# Estimates from a network trained on simulations for possibly hypothetical materials

compound; method; remark; conduction band offset ΔEc (positive if lower in the first layer) [eV]
KTaO3–AgTaO3 heterointerface grown on Ba0.5Pb0.5TiO3(001); an ML model of a dielectric-dependent hybrid + SOC; this method failed a lab check; 0.17